Values estimated by a neural network for materials that may not exist (not calculations):

At the ML-r2SCAN with HSE06 band edges level, a N substitutional on S in BaPt2S3 in P41212, No. 92 (optimal growth conditions for forming the defect) (remark: further charges may be stable) shows a formation energy for EF in the middle of the band gap of 2.60 eV.
According to ML-r2SCAN with HSE06 band edges, a Si substitutional on B in YB3O6 in Ibam, No. 72 (optimal growth conditions for forming the defect) (remark: further charges may be stable) has a formation energy for EF in the middle of the band gap of 1.19 eV.